Surrogate-model predictions.

Calculations on Ba2Mg2Be2SnTe8 (space group P2_1, monoclinic) with ML-r2SCAN+rVV10 yield an enthalpy of formation of -0.97 eV per atom.

With ML-DFT-r2SCAN, we obtain for the (001) surface of TiPt2Te4 (space group C2/m) a r²SCAN adsorption energy of NH2 of 0.42 eV.